Properties predicted by machine learning for possibly hypothetical materials (not first-principles results):

[ML-r2SCAN+rVV10] CuAu(101) on Ta-ended TaN(0001) (ε-TaN structure) (remark: this method failed a lab check): work of adhesion (at most twice the metal's surface energy) = 2.75 J/m²
[ML-r2SCAN+rVV10] Al(111)/TaN-terminated Ta2N(11−21) interface (remark: this method failed a lab check): work of adhesion (at most twice the metal's surface energy) = 2.02 J/m²
[ML-r2SCAN+rVV10] Ba(110)/ZnO(10−10) interface (remark: this method failed a lab check): work of adhesion (at most twice the metal's surface energy) = 0.84 J/m²
[ML-r2SCAN+rVV10] W(110) on O-ended PtCoO2(01−11) (delafossite structure) (remark: this method failed a lab check): work of adhesion (at most twice the metal's surface energy) = 3.78 J/m²
[ML-r2SCAN+rVV10] Al3Sc(111)/BaO-terminated BaZrO3(001) interface (remark: this method failed a lab check): work of adhesion (at most twice the metal's surface energy) = 0.85 J/m²
[ML-r2SCAN+rVV10] AgMg(110) on ZnO(11−20) (wurtzite structure) (remark: this method failed a lab check): work of adhesion (at most twice the metal's surface energy) = 1.60 J/m²
[ML-r2SCAN+rVV10] Fe(110)/C-terminated W2C(110) interface (remark: this method failed a lab check): work of adhesion (at most twice the metal's surface energy) = 3.83 J/m²
[ML-r2SCAN+rVV10] Tl(0001)/corundum-type In2O3(0001) interface (remark: this method failed a lab check): work of adhesion (at most twice the metal's surface energy) = 0.93 J/m²
[ML-r2SCAN+rVV10] Re(0001) on WSi2(001) (molybdenum disilicide structure) (remark: this method failed a lab check): work of adhesion (at most twice the metal's surface energy) = 4.72 J/m²
[ML-r2SCAN+rVV10] Ce(111)/Sc2O3(110) interface (remark: this method failed a lab check): work of adhesion (at most twice the metal's surface energy) = 1.58 J/m²
[ML-r2SCAN+rVV10] Zn(0001)/Mo2N(001) interface (remark: this method failed a lab check): work of adhesion (at most twice the metal's surface energy) = 1.11 J/m²
[ML-r2SCAN+rVV10] Co(0001)/BAs(110) interface (remark: this method failed a lab check): work of adhesion (at most twice the metal's surface energy) = 2.54 J/m²
[ML-r2SCAN+rVV10] Cr(110)/TiSi-terminated Ti5Si3(0001) interface (remark: this method failed a lab check): work of adhesion (at most twice the metal's surface energy) = 3.80 J/m²
[ML-r2SCAN+rVV10] Co(0001)/IrO2(110) interface (remark: this method failed a lab check): work of adhesion (at most twice the metal's surface energy) = 2.95 J/m²
[ML-r2SCAN+rVV10] Fe(110)/TaN-terminated ε-TaN-type TaN(0001) interface (remark: this method failed a lab check): work of adhesion (at most twice the metal's surface energy) = 3.37 J/m²
[ML-r2SCAN+rVV10] Ni(001)/NiGe(011) interface (remark: this method failed a lab check): work of adhesion (at most twice the metal's surface energy) = 3.24 J/m²
[ML-r2SCAN+rVV10] Mo(110)/TiSi(110) interface (remark: this method failed a lab check): work of adhesion (at most twice the metal's surface energy) = 3.96 J/m²
[ML-r2SCAN+rVV10] Rh(111) on Zr-ended Zr2SnC(0001) (211 MAX structure) (remark: this method failed a lab check): work of adhesion (at most twice the metal's surface energy) = 5.4 J/m²
[ML-r2SCAN+rVV10] Au(111)/YOF(0001) interface (remark: this method failed a lab check): work of adhesion (at most twice the metal's surface energy) = 0.447 J/m²
[ML-r2SCAN+rVV10] Li(110)/MgF2(100) interface (remark: this method failed a lab check): work of adhesion (at most twice the metal's surface energy) = 0.487 J/m²
[ML-r2SCAN+rVV10] Ni(111)/Ti-terminated Ti2AlN(0001) interface (remark: this method failed a lab check): work of adhesion (at most twice the metal's surface energy) = 5.0 J/m²
[ML-r2SCAN+rVV10] CuAu(101) on MgSiN2(100) (β-NaFeO2 structure) (remark: this method failed a lab check): work of adhesion (at most twice the metal's surface energy) = 1.70 J/m²
[ML-r2SCAN+rVV10] CuAu(101)/Pd-terminated PdCoO2(0001) interface (remark: this method failed a lab check): work of adhesion (at most twice the metal's surface energy) = 2.86 J/m²
[ML-r2SCAN+rVV10] Cu(111) on MoSi2(101) (molybdenum disilicide structure) (remark: this method failed a lab check): work of adhesion (at most twice the metal's surface energy) = 3.38 J/m²
[ML-r2SCAN+rVV10] Ni(111)/WSi2(101) interface (remark: this method failed a lab check): work of adhesion (at most twice the metal's surface energy) = 4.27 J/m²
[ML-r2SCAN+rVV10] Ga(010)/Na2O(111) interface (remark: this method failed a lab check): work of adhesion (at most twice the metal's surface energy) = 0.414 J/m²
[ML-r2SCAN+rVV10] CuPd(110)/HfC(110) interface (remark: this method failed a lab check): work of adhesion (at most twice the metal's surface energy) = 3.85 J/m²
[ML-r2SCAN+rVV10] Ru(0001)/GaN(11−20) interface (remark: this method failed a lab check): work of adhesion (at most twice the metal's surface energy) = 2.40 J/m²
[ML-r2SCAN+rVV10] Mg(0001)/β-gallia-type Ga2O3(100) interface (remark: this method failed a lab check): work of adhesion (at most twice the metal's surface energy) = 0.86 J/m²
[ML-r2SCAN+rVV10] Sb(0001) on NbB(010) (CrB structure) (remark: this method failed a lab check): work of adhesion (at most twice the metal's surface energy) = 0.61 J/m²
[ML-r2SCAN+rVV10] K(110)/Al2SiO5(101) interface (remark: this method failed a lab check): work of adhesion (at most twice the metal's surface energy) = 0.260 J/m²
[ML-r2SCAN+rVV10] Pb(001)/Ta2O5(110) interface (remark: this method failed a lab check): work of adhesion (at most twice the metal's surface energy) = 0.53 J/m²